Estimates from a network trained on simulations.

Cd2MnSnO6 (R3, rhombohedral) by ML-DFT-r2SCAN → bulk elastic modulus 172 GPa
InTaSiTe3 (P3m1, trigonal) by ML-DFT-r2SCAN → bulk elastic modulus 26.7 GPa
AgAs6O4(CO4)4 (P-1, triclinic) by ML-DFT-r2SCAN → bulk elastic modulus 25.8 GPa
RbTmS2 (R-3m, rhombohedral) by ML-DFT-r2SCAN → bulk elastic modulus 48.3 GPa
Sr8V6O19 (Pmmm, orthorhombic) by ML-DFT-r2SCAN → bulk elastic modulus 157 GPa
Dy4N2Te3 (P21/c, monoclinic) by ML-r2SCAN+rVV10 → bulk elastic modulus 64 GPa
Bi3Sb2Se (Immm, orthorhombic) by ML-DFT-PBEsol → bulk elastic modulus 57 GPa
Y3PdGa3Ge2 (P-62m, hexagonal) by ML-DFT-r2SCAN → bulk elastic modulus 89 GPa